Machine-learning estimates for possibly hypothetical materials (not calculations).

P6<sub>3</sub>/mmc Hf(0001) contact to Pmc2<sub>1</sub> AlInN<sub>2</sub>(100) [wurtzite (11-20)]
functional: ML-r2SCAN+rVV10 with HSE06 band edges
remark: this method failed a lab check
n-SBH: 0.30 eV

I4/mcm Ta2B(001) on F-43m InSb(100)
functional: ML-r2SCAN+rVV10 with HSE06 band edges
remark: this method failed a lab check
n-SBH: -0.02 eV

Fm-3m PrH2(110) on P21/c SrNb2O6(010), fit 4
functional: ML-r2SCAN+rVV10 with HSE06 band edges
remark: this method failed a lab check; 4f levels left out
n-SBH: 0.20 eV

Cmcm TiSi<sub>2</sub>(010) contact to R-3m LaCuO<sub>2</sub>(11-20)
functional: ML-r2SCAN+rVV10 with HSE06 band edges
remark: this method failed a lab check
n-SBH: 1.03 eV

Fm-3m TiN(100) contact to P6<sub>3</sub>/mmc InGaO<sub>3</sub>(10-10)
functional: ML-r2SCAN+rVV10 with HSE06 band edges
remark: this method failed a lab check
n-SBH: 0.00 eV

Pbcn Mo<sub>2</sub>C(101) contact to Fd-3m MgAl<sub>2</sub>O<sub>4</sub>(110)
functional: ML-r2SCAN+rVV10 with HSE06 band edges
remark: this method failed a lab check
n-SBH: 3.13 eV

Fm-3m Au(100) on R-3m Ge4As2Te7(0001)
functional: ML-r2SCAN+rVV10 with HSE06 band edges
remark: this method failed a lab check
n-SBH: 0.12 eV

P6<sub>3</sub>/mcm Zr<sub>5</sub>Al<sub>3</sub>C(0001) contact to R3c BaB<sub>2</sub>O<sub>4</sub>(11-20)
functional: ML-r2SCAN+rVV10 with HSE06 band edges
remark: this method failed a lab check
n-SBH: 1.51 eV

Fm-3m Au(111) contact to F-43m HfPdSn(100)
functional: ML-r2SCAN+rVV10 with HSE06 band edges
remark: this method failed a lab check
n-SBH: 0.19 eV

P6<sub>3</sub>/mmc Ti<sub>3</sub>Al(0001) contact to P4/nmm PrOI(001)
functional: ML-r2SCAN+rVV10 with HSE06 band edges
remark: this method failed a lab check; 4f levels left out
n-SBH: 0.92 eV

P63/mmc Ti2GaC(0001) on Fd-3m MgAl2O4(100), fit 2
functional: ML-r2SCAN+rVV10 with HSE06 band edges
remark: this method failed a lab check
n-SBH: 2.44 eV

P2<sub>1</sub>/m Nb<sub>2</sub>Se<sub>3</sub>(10-1) contact to Fd-3m C(111)
functional: ML-r2SCAN+rVV10 with HSE06 band edges
remark: this method failed a lab check
n-SBH: 3.83 eV

P4<sub>2</sub>/mnm RuO<sub>2</sub>(110) contact to C2/m In<sub>2</sub>Si<sub>2</sub>O<sub>7</sub>(010)
functional: ML-r2SCAN+rVV10 with HSE06 band edges
remark: this method failed a lab check
n-SBH: 2.66 eV

Pm-3m TiTc(100) contact to Pm-3m Ca<sub>3</sub>SnO(100)
functional: ML-r2SCAN+rVV10 with HSE06 band edges
remark: this method failed a lab check
n-SBH: 0.68 eV

R3m NiS(02-21) on Pnma SrV2O6(001)
functional: ML-r2SCAN+rVV10 with HSE06 band edges
remark: this method failed a lab check
n-SBH: 0.91 eV

P6<sub>3</sub>/mmc AuSn(10-10) contact to I4<sub>1</sub>/amd In<sub>2</sub>S<sub>3</sub>(001)
functional: ML-r2SCAN+rVV10 with HSE06 band edges
remark: this method failed a lab check
n-SBH: 0.02 eV

P-3m1 NiTe<sub>2</sub>(0001) contact to R-3m NaHF<sub>2</sub>(01-12)
functional: ML-r2SCAN+rVV10 with HSE06 band edges
remark: this method failed a lab check
n-SBH: 4.26 eV

Fm-3m Pb(111) contact to P-4m2 InGaP<sub>2</sub>(100) [zincblende (110)]
functional: ML-r2SCAN+rVV10 with HSE06 band edges
remark: this method failed a lab check
n-SBH: 1.05 eV

Pm-3m YMg(110) on P42/mnm GeO2(100)
functional: ML-r2SCAN+rVV10 with HSE06 band edges
remark: this method failed a lab check
n-SBH: -0.28 eV

P6<sub>3</sub>/mmc Hf(0001) contact to Pm-3m CsCl(110)
functional: ML-r2SCAN+rVV10 with HSE06 band edges
remark: this method failed a lab check
n-SBH: 1.48 eV

Fm-3m NiSi<sub>2</sub>(111) contact to C2/c SnNb<sub>2</sub>O<sub>6</sub>(100)
functional: ML-r2SCAN+rVV10 with HSE06 band edges
remark: this method failed a lab check
n-SBH: 0.83 eV

P6<sub>3</sub>/mmc Ti<sub>3</sub>SiC<sub>2</sub>(10-12) contact to I4/mmm K<sub>2</sub>MgH<sub>4</sub>(001)
functional: ML-r2SCAN+rVV10 with HSE06 band edges
remark: this method failed a lab check
n-SBH: 1.24 eV

Fm-3m Ir(111) contact to C2/c SrGa<sub>4</sub>O<sub>7</sub>(100)
functional: ML-r2SCAN+rVV10 with HSE06 band edges
remark: this method failed a lab check
n-SBH: 1.78 eV

I4<sub>1</sub>/amd Sn(100) contact to I4/mmm Sr<sub>4</sub>P<sub>2</sub>O(001), coincidence cell 3
functional: ML-r2SCAN+rVV10 with HSE06 band edges
remark: this method failed a lab check
n-SBH: 0.64 eV

P6/mmm YB<sub>2</sub>(11-20) contact to R-3m RbLaO<sub>2</sub>(0001)
functional: ML-r2SCAN+rVV10 with HSE06 band edges
remark: this method failed a lab check
n-SBH: 4.09 eV

Pm-3m TmTl(100) contact to P4<sub>2</sub>/nmc ZrO<sub>2</sub>(100), coincidence cell 4
functional: ML-r2SCAN+rVV10 with HSE06 band edges
remark: this method failed a lab check; 4f levels left out
n-SBH: 0.66 eV

P4/mmm BaNb<sub>7</sub>O<sub>9</sub>(001) contact to P-4m2 AlInP<sub>2</sub>(001) [zincblende (100)]
functional: ML-r2SCAN+rVV10 with HSE06 band edges
remark: this method failed a lab check
n-SBH: 1.00 eV

Fm-3m ScSb(100) contact to P-42<sub>1</sub>m BaS<sub>3</sub>(001)
functional: ML-r2SCAN+rVV10 with HSE06 band edges
remark: this method failed a lab check
n-SBH: 0.63 eV

Im-3m Nb(100) contact to Fd-3m C(111)
functional: ML-r2SCAN+rVV10 with HSE06 band edges
remark: this method failed a lab check
n-SBH: 4.17 eV

Pm-3m YPt<sub>3</sub>(110) contact to Cmc2<sub>1</sub> Si<sub>2</sub>N<sub>2</sub>O(100)
functional: ML-r2SCAN+rVV10 with HSE06 band edges
remark: this method failed a lab check
n-SBH: 4.12 eV

Pbcn W<sub>2</sub>C(101) contact to R3c BaB<sub>2</sub>O<sub>4</sub>(11-20)
functional: ML-r2SCAN+rVV10 with HSE06 band edges
remark: this method failed a lab check
n-SBH: 1.88 eV

Pnma Ni<sub>2</sub>Si(101) contact to Pmc2<sub>1</sub> InGaN<sub>2</sub>(010) [wurtzite (10-10)]
functional: ML-r2SCAN+rVV10 with HSE06 band edges
remark: this method failed a lab check
n-SBH: 0.02 eV